Surrogate-model predictions

A nearest-neighbor N_O–N_i pair in HfO2 (hafnium dioxide) in Pca2_1, orthorhombic was studied in surrogate HSE06, where its complex binding energy for Fermi energy at the conduction band edge (positive = bound) equals -0.03 eV.